# A fitted model's guesses (not calculations)

When BaPd$_{9}$Sr$_{2}$ (space group R$\bar{3}$m) is calculated with ML-r²SCAN, the imaginary dielectric function ε$_{2}$ (interband only) at 3 eV is 10.8. We ran ML-r²SCAN on In$_{3}$Nb$_{12}$Rh$_{3}$Tc$_{2}$ (space group Pc) and found that its imaginary dielectric function ε$_{2}$ (interband only) at 3 eV is 22.0. We ran ML-r²SCAN on Mn$_{17}$ScZr (space group P1) and found that its imaginary dielectric function ε$_{2}$ (interband only) at 3 eV is 15.1. We ran ML-r²SCAN on B$_{10}$C$_{5}$Ca$_{3}$Ir$_{10}$Nd$_{2}$ (space group I4/mmm) and found that its imaginary dielectric function ε$_{2}$ (interband only) at 3 eV is 13.0. When B$_{2}$CuRh$_{3}$ (space group Pm) is calculated with ML-r²SCAN, the imaginary dielectric function ε$_{2}$ (interband only) at 3 eV is 12.8. When HfMg2Ti4Pd11Au2 (space group R-3m) is calculated with ML-r²SCAN, the imaginary dielectric function ε$_{2}$ (interband only) at 3 eV is 16.5. We ran ML-r²SCAN on BiSb2TeAs (space group P-6m2) and found that its imaginary dielectric function ε$_{2}$ (interband only) at 3 eV is 14.1. When Au$_{12}$GaMg$_{3}$ (space group P4/mmm) is calculated with ML-r²SCAN, the imaginary dielectric function ε$_{2}$ (interband only) at 3 eV is 9.2. We ran ML-r²SCAN on MoZr (space group P2$_{1}$/m) and found that its imaginary dielectric function ε$_{2}$ (interband only) at 3 eV is 21.6. We ran ML-r²SCAN on GeRu$_{6}$V$_{5}$ (space group P2/m) and found that its imaginary dielectric function ε$_{2}$ (interband only) at 3 eV is 32.0. We ran ML-r²SCAN on Mo$_{3}$OsPt$_{3}$Re$_{6}$Rh (space group Cm) and found that its imaginary dielectric function ε$_{2}$ (interband only) at 3 eV is 28.7. When MgV3In6Pd30 (space group P-43m) is calculated with ML-r²SCAN, the imaginary dielectric function ε$_{2}$ (interband only) at 3 eV is 12.8. When AuLaPdSi$_{2}$ (space group I$\bar{4}$m2) is calculated with ML-r²SCAN, the imaginary dielectric function ε$_{2}$ (interband only) at 3 eV is 11.0. We ran ML-r²SCAN on RuS$_{32}$Ti$_{15}$ (space group R$\bar{3}$m) and found that its imaginary dielectric function ε$_{2}$ (interband only) at 3 eV is 6.32. When AgMg$_{4}$ (space group P4/nbm) is calculated with ML-r²SCAN, the imaginary dielectric function ε$_{2}$ (interband only) at 3 eV is 3.65. We ran ML-r²SCAN+rVV10 on YLu4Pt4I4 (space group Cm) and found that its imaginary dielectric function ε$_{2}$ (interband only) at 3 eV is 7.57. When Au$_{6}$NiPd$_{3}$ (space group C2/m) is calculated with ML-r²SCAN, the imaginary dielectric function ε$_{2}$ (interband only) at 3 eV is 10.2. When O$_{10}$Pa$_{4}$Sr (space group I4/mmm) is calculated with ML-r²SCAN, the imaginary dielectric function ε$_{2}$ (interband only) at 3 eV is 0.343. When InRh$_{4}$SbZn$_{2}$ (space group P4/mmm) is calculated with ML-r²SCAN, the imaginary dielectric function ε$_{2}$ (interband only) at 3 eV is 12.0. We ran ML-r²SCAN on LaPPd$_{3}$ (space group Cm) and found that its imaginary dielectric function ε$_{2}$ (interband only) at 3 eV is 11.9. When Al$_{20}$LaMg$_{2}$ (space group Fd$\bar{3}$m) is calculated with ML-r²SCAN, the imaginary dielectric function ε$_{2}$ (interband only) at 3 eV is 10.9. We ran ML-r²SCAN+rVV10 on Bi$_{2}$Mg$_{6}$Pd (space group Immm) and found that its imaginary dielectric function ε$_{2}$ (interband only) at 3 eV is 17.7. When Ag$_{3}$Ca$_{3}$Ga$_{8}$ (space group Immm) is calculated with ML-r²SCAN, the imaginary dielectric function ε$_{2}$ (interband only) at 3 eV is 16.6. When RhTa$_{6}$Tc$_{5}$ (space group Immm) is calculated with ML-r²SCAN, the imaginary dielectric function ε$_{2}$ (interband only) at 3 eV is 26.7. We ran ML-r²SCAN on Cu$_{5}$Ga$_{5}$Pd$_{2}$ (space group P$\bar{4}$m2) and found that its imaginary dielectric function ε$_{2}$ (interband only) at 3 eV is 10.9. We ran ML-r²SCAN on MgPt$_{2}$Si$_{2}$Sr (space group P$\bar{3}$m1) and found that its imaginary dielectric function ε$_{2}$ (interband only) at 3 eV is 6.76. When Pr$_{5}$Tl$_{3}$ (space group I4/m) is calculated with ML-r²SCAN, the imaginary dielectric function ε$_{2}$ (interband only) at 3 eV is 10.4. When La2Au3Al4Sn (space group R-3m) is calculated with ML-r²SCAN, the imaginary dielectric function ε$_{2}$ (interband only) at 3 eV is 14.0. When Zr3Rh (space group Cmcm) is calculated with ML-r²SCAN, the imaginary dielectric function ε$_{2}$ (interband only) at 3 eV is 15.3. When ordered Ge$_{0.5}$Sn$_{0.5}$Se (space group P4/mmm) is calculated with ML-r²SCAN+rVV10, the imaginary dielectric function ε$_{2}$ (interband only) at 3 eV is 21.1. We ran ML-r²SCAN on MgThYZn$_{34}$Zr (space group P$\bar{4}$) and found that its imaginary dielectric function ε$_{2}$ (interband only) at 3 eV is 19.0. When AgAuCaLa (space group F$\bar{4}$3m) is calculated with ML-r²SCAN, the imaginary dielectric function ε$_{2}$ (interband only) at 3 eV is 5.56.